ML estimates for materials that may not exist (not calculations).

ZnRb₂SnF₈ (P2/m, #10) by ML-r2SCAN meta-GGA -> electron effective mass m* 0.69 mₑ
TbWB4 (Pbam) by ML-r2SCAN meta-GGA -> ΔEf -0.65 eV/atom
cubic HfB₁₂(100) covered by cubic LaH₂(111) by ML-r²SCAN+rVV10 (remark: this method failed a lab check) -> ideal work of separation (W_sep) 2.70 J m⁻²
Y₂₃SbTe₁₂S₂₄ (Pmm2, #25) by ML-HSEsol -> predicted E_gap 1.47 eV
NaInN (P6₃/mmc, #194) by ML-r2SCAN meta-GGA -> ΔEf -0.10 eV/atom
Y₄B (Cmcm, #63) by ML-r2SCAN meta-GGA -> predicted E_gap 0.00 eV
Rb2YbMgAs2 (P-4m2) by ML-r²SCAN+rVV10 -> mh* 27.4 mₑ
Ir(110) contact to single-layer WSSe (S side down) by ML-r²SCAN+rVV10 with HSE06 band edges (remark: this method failed a lab check) -> electron Schottky barrier 0.78 eV
BeZnSn₂As₄ (I4̄2m, #121) by ML-GW (G0W0@r²SCAN) -> predicted E_gap 0.93 eV
Bi₈Sn₄S₂₁ (P1̄, #2) by ML-HSE06 hybrid DFT -> predicted E_gap 1.59 eV
RaMo₈Se₁₄ (Fm3̄, #202) by ML-r2SCAN meta-GGA -> bulk modulus B 56 GPa
NbON (P2₁/c, #14), pair of N_O and O_N antisite defects, charge: 0 by ML-r2SCAN meta-GGA -> E_f (close antisite pair) 0.65 eV
Co(0001)/Y₂Si₂O₇(111) interface by ML-r²SCAN+rVV10 with HSE06 band edges -> electron Schottky barrier 2.46 eV
Os(0001) on ZnTiO3(10−14) (ilmenite structure) by ML-r²SCAN+rVV10 with HSE06 band edges -> electron Schottky barrier 1.64 eV
YCuMgSe₃ (Pm, #6), zirconium at the yttrium position, at the chemical potential limit most favorable to the defect by ML-r²SCAN+rVV10 with HSE06 band edges (remark: further charges may be stable) -> formation energy for EF in the middle of the band gap 0.89 eV
Ba₂CuScO₄ (P4/mmm, #123), pair of Ba_Cu and Cu_Ba antisite defects, charge: 0 by ML-r2SCAN meta-GGA -> E_f (close antisite pair) 3.91 eV